| crystal | symmetry | system | functional | remark | result |
|---|---|---|---|---|---|
| orthorhombic Hf₆K₈O₃SeTi₁₈ | Cmmm | (010) facet | ML-DFT-r2SCAN | - | specific surface energy 0.1 J/m² |
| rhombohedral CrMg₂O₁₁TaV₂ | R3 | - | ML-r2SCAN+U | - | effective mass (holes) 7 mₑ |
| AlAs/InP0.4375Sb0.5625 on InP0.5625Sb0.4375(110) | - | - | ML-HSE06+SOC | this method failed a lab check | valence band offset Ev(AlAs) − Ev(InP₀.₄₃₇₅Sb₀.₅₆₂₅) -0.5 eV |
| non-crystalline Hf₂₃.₄Zr₇.₈Li₄.₃O₆₄.₅ | - | - | ML-DFT-r2SCAN | a learned potential made the glass | total dielectric constant (electronic + ionic) 20 |
| crystalline TaZr/a-HfO₂ gate stack | - | - | ML-DFT-r2SCAN | a learned potential made the glass | unrelaxed work of adhesion 3.6 J/m² |
| orthorhombic CGaNSi | Pmn2₁ | - | ML-DFT-r2SCAN | - | average lattice thermal conductivity κL at 300 K without isotope scattering (Boltzmann transport equation, r2SCAN) 182 W m⁻¹ K⁻¹ |
| tetragonal Ca₂Cu₆La₄S₉ | I-4m2 | - | ML-r2SCAN+rVV10 | - | effective mass (holes) 1.5 mₑ |
| orthorhombic BPd₄Pt₂ | Fddd | - | ML-DFT-r2SCAN | - | intrinsic resistivity at 300 K 13 micro-ohm cm |
| cubic Cr₂MnS₂Se₂ | F-43m | - | ML-DFT-r2SCAN | - | predicted band gap 1.1 eV |
| filled beta-Mn-type Mo₃NNi₂ | - | (100) facet | an ML model of the study of adsorption in HSE06 (starting from r2SCAN's structures) | - | CO adsorption energy (HSE06) -2.3 eV |
| non-crystalline Ga₁₈.₁Y₁₁.₁Ta₇.₇O₆₃.₁ | - | - | ML-DFT-HSE06 | a learned potential made the glass | predicted E_gap (incl. tail states) 4.8 eV |
| BaPd4Au2 | P42/mnm | - | ML-DFT-r2SCAN | - | plasma frequency ωp 3.5 eV |
| Ni₂Si (101) on top of ZrSe₂ (0001) | - | - | ML-r2SCAN+rVV10 with HSE06 band edges | this method failed a lab check | Schottky barrier to the conduction band 0.2 eV |
| orthorhombic AlInSr | Pnma | - | ML-DFT-r2SCAN | - | formation enthalpy -0.4 eV atom⁻¹ |
| non-crystalline GeAsTe (atomic ratio Ge:As:Te = 18:24:58) | - | - | ML-r2SCAN+rVV10 | a learned potential made the glass | E 21 GPa |
| non-crystalline Hf₁₇.₇Si₆.₁Ti₆.₁La₄.₁O₆₆ | - | - | ML-r2SCAN with HSE06's shift | a learned potential made the glass; this method failed a lab check | predicted band gap energy by the Tauc method 4.5 eV |